These calculated values have been blurred a little, so none is exact

## monoclinic HfO2 in P21/c, complex of Nb on the Hf site and S on the O site
approximate HSE06 results
remark: Nb_Hf–S_O(+7) may not be converged; S_O(+8) may not be converged; a level of Nb_Hf–S_O may be missing
binding energy (positive if they attract) (Fermi level at the host's own trapped hole's level): -1.52 eV